A S-on-Ge antisite defect (S_Ge) in orthorhombic Ga2Ge2S7 (Imm2, #44) (at the chemical potential limit most favorable to the defect) was studied in ML-r2SCAN+rVV10 with HSE06 band edges (remark: further charges may be stable), where its formation energy with Fermi level at valence band top (charge 0) equals 1.99 eV. C-site In (In_C) in rhombohedral B4C (R-3m, #166) (at the chemical potential limit most favorable to the defect) was studied in ML-r2SCAN with HSE06 band edges (remark: further charges may be stable), where its formation energy with Fermi level at valence band top (charge 0) equals 2.73 eV. Within ML-r2SCAN with HSE06 band edges, Ga-site Ho (Ho_Ga) in tetragonal AgGaSe2 (I-42d, #122) (at the chemical potential limit most favorable to the defect) (remark: further charges may be stable) is found to have a formation energy with Fermi level at valence band top (charge 0) of 1.21 eV. Within ML-r2SCAN+rVV10 with HSE06 band edges, Br-site F (F_Br) in orthorhombic Br11CsNb4 (Pmma, #51) (at the chemical potential limit most favorable to the defect) (remark: further charges may be stable) is found to have a formation energy with Fermi level at valence band top (charge 0) of 0.59 eV. Zr on Bi's site in Ca3BiN (Pm-3m) (in the growth that favours it most) was studied in ML-r2SCAN with HSE06 band edges (remark: further charges may be stable), where its formation energy with Fermi level at valence band top (charge 0) equals 2.54 eV. Within ML-r2SCAN+rVV10 with HSE06 band edges, Ge-site Ga (Ga_Ge) in rhombohedral Ge2SeTe (R3m, #160) (at the chemical potential limit most favorable to the defect) (remark: further charges may be stable) is found to have a formation energy with Fermi level at valence band top (charge 0) of 0.69 eV. Fe on Ba's site in Ba3(BO3)As (P63/mmc) (in the growth that favours it most) was studied in ML-r2SCAN with HSE06 band edges (remark: further charges may be stable), where its formation energy with Fermi level at valence band top (charge 0) equals 2.56 eV. Within ML-r2SCAN+rVV10 with HSE06 band edges, a Na-on-Zn antisite defect (Na_Zn) in tetragonal Na2SiTe4Zn (I-42m, #121) (at the chemical potential limit most favorable to the defect) (remark: further charges may be stable) is found to have a formation energy with Fermi level at valence band top (charge 0) of 1.04 eV.